# Machine-learning estimates for materials that may not exist (not first-principles results)

R3m GeTe(11-20) on R-3 Ba2BiSbO6(0001) by ML-r²SCAN+rVV10 with HSE06 band edges => valence band offset (GeTe relative to Ba₂BiSbO₆) 0.53 eV
NH₄Ge₃O₄(BO₄) (P-1) by ML-r²SCAN+U => B0 42.8 GPa